Crystal; Method; Remark; Result
amorphous SiO2/HfO2 gate stack with 75% Sm–25% Sc oxide dipole layer; ML-DFT (r2SCAN); "a learned potential made the glass; this method failed a lab check; the HfO2 is largely crystalline"; threshold voltage shift ΔV_th -0.424 V
Ti-Si-H glass (38 at.% Si and 22 at.% H, balance Ti, 2.491 g/cc); ML-DFT (r2SCAN); a learned potential made the glass; static k value 17.5